Estimates, from a fitted model

# ML-estimated lattice constant a [ångströms]
Sm2AlGe2 (P4/mbm) | 7.47
Ba1.8Sr0.2MnTeO6 (Fm-3m) | 8.42
NaNbZnO4 (P4122) | 6.86
Rb10Zn3F16 (I4/m) | 8.52
Hf0.77Y0.23Te1.925 (Fm-3m) | 6.38
V2PdO6 (P-31m) | 5.245
Mg2Pt3O8 (R-3m) | 5.378
WNCl (R-3m) | 3.168
ScTl9Te6 (I4/m) | 9.62
LaNiIr (P-62m) | 7.12
PdFeSi6 (Pm-3m) | 5.615
Mg(YS2)2 (Fd-3m) | 11.10
SmVGa (P4/nmm) | 4.669
Ru0.48Pt0.52 (Fm-3m) | 3.476
TlSiCu (P6_3/mmc) | 4.288
Rb1.6K0.4NiO2 (I4/mmm) | 4.454
GdSn2P2 (I4/mmm) | 4.194
CaScIn5 (P4/mmm) | 4.730
lutetium bromide (LuBr3) (P6_3/m) | 7.51
LuNi2Si3 (P6/mmm) | 4.875
SmCoPS (P4/nmm) | 3.884
Li2NiPbO4 (R-3m) | 3.835
Mn3GaO0.0552N0.8648 (Pm-3m) | 3.960
KLuSe2 (R-3m) | 4.112
manganese(VI) oxide (MnO3) (P-42_1m) | 5.221
AlSn3 (Pm-3m) | 4.595
Ba3LaB3O9 (P6_3cm) | 9.79
CaYbCoS4 (I4/mmm) | 8.41
Ba6(MgO3)5 (R32) | 6.97
Fe2NiP (F-43m) | 8.41
La4Ca2As5 (P-3m1) | 5.612
Ge7Ir12Ag2 (P-6) | 8.28